Approximate values from a learned model for real and hypothetical materials (not simulated directly).

ML-HSE06+SOC run on HgMgSe (Hg fraction 0.6875)/In0.3125Ga0.6875As0.25Sb0.75 heterostructure grown on InAs(001) (remark: this method failed a lab check) finished: hole barrier from the first layer into the second = -1.00 eV
ML-RPBE run on (010)-oriented orthorhombic LaFe5As3 surface in Cmcm, orthorhombic finished: adsorption energy of H by RPBE = -0.20 eV